Estimates for ideal, clean interfaces

R-3m HgIn(10-14) on P6/mmm TaB2(10-12) | estimated r²SCAN+rVV10 | work of interfacial separation 2.32 J/m²
V (110)/cubic GeTe (111) junction | estimated r²SCAN+rVV10 (remark: this method failed a lab check: work of separation) | work of interfacial separation 2.71 J/m²
ZrTe2 (0001)/YPO4 (100) junction | estimated r²SCAN+rVV10 (remark: this method failed a lab check: work of separation) | work of interfacial separation 0.29 J/m²
Cr3C2 (001)/hexagonal La (0001) junction | estimated r²SCAN+rVV10 | work of interfacial separation 3.06 J/m²
CuAu (101)/MgAs4 (100) junction | estimated r²SCAN+rVV10 (remark: this method failed a lab check: work of separation) | work of interfacial separation 1.18 J/m²
NiAl (110)/As2Te3 (001) junction | estimated r²SCAN+rVV10 (remark: this method failed a lab check: work of separation) | work of interfacial separation 1.29 J/m²
VB2 (10-11)/RbTbS2 (10-14) junction | estimated r²SCAN+rVV10 (remark: this method failed a lab check: work of separation) | work of interfacial separation 0.84 J/m²
I4/mmm Ca4P2O(110) on Fdd2 Ba3P4(010) | estimated r²SCAN+rVV10 | work of interfacial separation 0.98 J/m²
P2/c ZnWO4(110) on I4/mmm RbAgO(110) | estimated r²SCAN+rVV10 | work of interfacial separation 0.8 J/m²
Pbcn W2C(101) on Fm-3m PrH2(111) | estimated r²SCAN+rVV10 | work of interfacial separation 2.9 J/m²
W5Si3 (101) with an Ir (111) overlayer | estimated r²SCAN+rVV10 (remark: this method has passed no lab check, and failed one on pairs that react) | work of separation (WoS) 5.19 J/m²
Ni3B (001)/NbTe4 (100) junction | estimated r²SCAN+rVV10 | work of interfacial separation 1.71 J/m²
MnPt (001)/Zr5Si3 (10-10) junction | estimated r²SCAN+rVV10 | work of interfacial separation 3.6 J/m²
Fm-3m Ir2P(100) on Fd-3m MgCu2(100) | estimated r²SCAN+rVV10 | work of interfacial separation 3.73 J/m²
R-3m Pt2Te3(0001) on Cmcm TiSi2(021) | estimated r²SCAN+rVV10 | work of interfacial separation 0.75 J/m²
Fe (110)/Sr3SnO (110) junction | estimated r²SCAN+rVV10 | work of interfacial separation 1.42 J/m²
ScB2 (10-11)/Hf2Si (001) junction | estimated r²SCAN+rVV10 | work of interfacial separation 4.17 J/m²
ε-TaN-type TaN (11−20) with a TiAl (101) overlayer | estimated r²SCAN+rVV10 (remark: this method has passed no lab check, and failed one on pairs that react) | work of separation (WoS) 3.06 J/m²
Pbcn W2C(010) on I4/mmm VNi3(112) | estimated r²SCAN+rVV10 | work of interfacial separation 4.97 J/m²
Ta (111)/AlGaAs2 (001) [zincblende (100)] junction | estimated r²SCAN+rVV10 (remark: this method failed a lab check: work of separation) | work of interfacial separation 3.41 J/m²
MgAg (100)/GeAsSe (001) junction | estimated r²SCAN+rVV10 (remark: this method failed a lab check: work of separation) | work of interfacial separation 1.02 J/m²
baddeleyite-type HfO2 (111) with an AgMg (110) overlayer | estimated r²SCAN+rVV10 (remark: this method failed a lab check: a work of adhesion's change between two substrates) | work of separation (WoS) 0.94 J/m²
Mo(110) on VSi2(11−21) (C40 structure) | estimated r²SCAN+rVV10 (remark: this method has passed no lab check, and failed one on pairs that react) | work of separation (WoS) 4.41 J/m²
Ti2GaN (10-10)/Zr3Al3C5 (0001) junction | estimated r²SCAN+rVV10 | work of interfacial separation 1.63 J/m²
HfSi (110)/Zr3Si (110) junction | estimated r²SCAN+rVV10 | work of interfacial separation 3.56 J/m²
Imm2 Cu2GeTe3(101) on P63/mmc Pm(0001) | estimated r²SCAN+rVV10 | work of interfacial separation 2.28 J/m²
Pm-3m Ti3InN(110) on I4/mmm In(101) | estimated r²SCAN+rVV10 | work of interfacial separation 2.79 J/m²
SrTiO3 (110)/Ca3WO6 (001) junction | estimated r²SCAN+rVV10 | work of interfacial separation 1.63 J/m²
cubic La (111)/HfSiO4 (101) junction | estimated r²SCAN+rVV10 (remark: this method failed a lab check: work of separation) | work of interfacial separation 1.81 J/m²
HoTl (111)/SnS2 (0001) junction | estimated r²SCAN+rVV10 (remark: this method failed a lab check: work of separation) | work of interfacial separation 2.69 J/m²
Y2SiO5 (001) with a Pd (001) overlayer | estimated r²SCAN+rVV10 (remark: this method failed a lab check: a work of adhesion's change between two substrates) | work of separation (WoS) 1.12 J/m²
LaPd3 (111)/RbAgO (101) junction | estimated r²SCAN+rVV10 (remark: this method failed a lab check: work of separation) | work of interfacial separation 1.36 J/m²